Q: What does ML-r2SCAN give for Tb2TiO5 (Pnma, no. 62)?
A: The strongest infrared line is 362 cm-1.